Estimated by a model fitted to DFT

wurtzite gallium(III) nitride, I_N–Li_Ga center / ML-predicted hybrid DFT (HSE06) (remark: shallow levels aren't counted) / (+2/+1) double donor level above the valence band 0.34 eV
4H-SiC (P63mc), Cd on Si's site next to Zn on C's site / ML-predicted hybrid DFT (HSE06) (remark: shallow levels aren't counted) / (−1/−2) double acceptor level above the valence band 1.99 eV